Surrogate-model predictions

We ran ML-estimated r2SCAN+rVV10 on P63/mmc Ta2AlC(0001) on R-3m KPrTe2(10-14) (remark: this method failed a lab check: work of separation) and found that its interfacial work of separation is 1.48 J/m2.